Within ML-r2SCAN+rVV10, bilayer SnAsSe3 (remark: this method failed a lab check) is found to have a work of adhesion of 0.324 J/m².
orthorhombic Ta3O7F (Cmm2) was studied in ML-r²SCAN, where its effective mass of holes equals 2.55 m₀.
monolayer h-BN on Ru(0001) was studied in ML-r2SCAN+rVV10 with HSE06 band edges (remark: this method failed a lab check), where its electron barrier height equals 2.88 eV.
Within ML-r²SCAN, monoclinic Mg15Hg2Ir2Rh12 (P2_1) is found to have a room-temperature resistivity of 10.5 μΩ·cm.
Al0.625Ga0.375As0.6875P0.3125/GaAs1−xPx (x = 0.25) on In0.0625Ga0.9375As(001) was studied in ML-HSE06 + spin-orbit coupling (remark: this method failed a lab check), where its ΔEc (GaAs0.75P0.25 relative to Al0.625Ga0.375As0.6875P0.3125) equals -0.03 eV.
Within ML-r²SCAN, Mo2B on CdSe(000-1) is found to have an interfacial energy γ of 1.44 J/m².
Within ML-r2SCAN with hybrid band edges, a SiGe channel with an amorphous Ga0.9Al0.1O1.09N0.27 dielectric (remark: a learned potential made the glass; this method failed a lab check) is found to have a CBO (barrier for electrons) of -0.22 eV.
Sc2Cd3Si (Pmc21) was studied in ML-r²SCAN, where its predicted bandgap energy equals 0.00 eV.